Machine-learning estimates for known or invented materials (not calculations)

Formula	Symmetry	System	Functional	Remark	Result
Ga4La2O9	P-3c1	calculated at 300 K	ML-r²SCAN	-	lattice thermal conductivity κl in the absence of isotopic disorder 2.3 W m-1 K-1
monolayer MoS2 on Tl(0001)	-	-	ML-r2SCAN+rVV10 with HSE06 band edges	this method failed a lab check	electron Schottky barrier 0.2 eV
Fr2ZnF4	P21	-	ML-r²SCAN	-	ε∞ (r2SCAN) 2.4
dicalcium germanide (100) (Pnma)/titanium dioxide (110) (P42/mnm)	-	-	ML-r2SCAN+rVV10 with HSE06 band edges	-	valence band lineup (film measured from the substrate) 3.1 eV
K4TeAs2	R-3m	-	ML-r2SCAN+rVV10	-	rigidity modulus 9 GPa
MoRb2TiN4	Aem2	-	ML-HSE	-	estimated bandgap energy 2.3 eV
C9H14O5	P21	-	ML-GW (G₀W₀@r2SCAN)	-	estimated bandgap energy 8.4 eV
1L-GaSe on a titanium diselenide electrode	-	-	ML-r2SCAN+rVV10	-	unrelaxed work of separation W_sep 0.2 J m-2